Surrogate-model predictions

Compound  Functional  Remark  Work per unit area to separate the interface into two free surfaces [J m-2]
YbIn(111) (Pm-3m)/OsP2(010) (Pnnm) stack  ML-predicted r²SCAN+rVV10  this method failed a lab check: work of separation  2.28
Nb3B4(001) (Immm)/BaPdS2(010) (Cmcm) stack  ML-predicted r²SCAN+rVV10  this method failed a lab check: work of separation  2.15
TiAl3(112) (I4/mmm)/YCu5(10-10) (P6/mmm) stack  ML-predicted r²SCAN+rVV10  -  2.73
GaSb(100) (F-43m)/PbSe(100) (Fm-3m) stack  ML-predicted r²SCAN+rVV10  -  0.71
Im-3m Na(100) on Fd-3m Ge(100)  ML-predicted r²SCAN+rVV10  this method failed a lab check: work of separation  1.94
WP2(111) (Cmc21)/ZrNi3(0001) (P63/mmc) stack  ML-predicted r²SCAN+rVV10  -  3.81
BaSrTi2O6(110) (I4mm) [perovskite (100)]/BN(100) (F-43m) stack  ML-predicted r²SCAN+rVV10  -  3
CrSb(10-10) (P63/mmc)/WSe2(0001) (P63/mmc) stack  ML-predicted r²SCAN+rVV10  this method failed a lab check: work of separation  0.28
Pd3Sn(111) (Pm-3m)/K2O(111) (Fm-3m) stack  ML-predicted r²SCAN+rVV10  this method failed a lab check: work of separation  0.59
Au(110) (Fm-3m)/LaCuOSe(100) (P4/nmm) stack  ML-predicted r²SCAN+rVV10  this method failed a lab check: work of separation  1.25
MgRh2O4(111) (Fd-3m)/AlN(0001)A (P63mc) stack  ML-predicted r²SCAN+rVV10  -  4.05
AuSn4(001) (Ccce)/Mo(110) (Im-3m) stack  ML-predicted r²SCAN+rVV10  -  2.76
P6/mmm CoSn(10-10) on Pm-3m TiRe(111)  ML-predicted r²SCAN+rVV10  -  4.01
BaAg2(011) (Imma)/TaO2(101) (P42/mnm) stack  ML-predicted r²SCAN+rVV10  -  0.98
Cu3Au(110) (Pm-3m)/NiSi3P4(100) (I-42m) stack  ML-predicted r²SCAN+rVV10  this method failed a lab check: work of separation  2.01
YSi2(001) (I41/amd)/SiS2(010) (Ibam) stack  ML-predicted r²SCAN+rVV10  this method failed a lab check: work of separation  0.35
V2B3(111) (Cmcm)/LaCu2(0001) (P6/mmm) stack  ML-predicted r²SCAN+rVV10  -  3.12
CoAl(100) (Pm-3m)/Ir2Si(001) (Pnma) stack  ML-predicted r²SCAN+rVV10  -  4.72
P3121 Te(10-10) on R-3m RbErO2(0001)  ML-predicted r²SCAN+rVV10  -  0.39
Pm-3m TiIr3(100) on Pm-3m NbIr3(110)  ML-predicted r²SCAN+rVV10  -  5.54
Hf3Te2(001) (I4/mmm)/Co2MnAl(100) (Fm-3m) stack  ML-predicted r²SCAN+rVV10  -  1.26
Cmcm HfGe2(010) on Pm-3m HoTl(111)  ML-predicted r²SCAN+rVV10  -  2.32
TiSi2(111) (Fddd)/RbCl(110) (Fm-3m) stack  ML-predicted r²SCAN+rVV10  this method failed a lab check: work of separation  0.3
Th(111) (Fm-3m)/RuAl(100) (Pm-3m) stack  ML-predicted r²SCAN+rVV10  -  5.44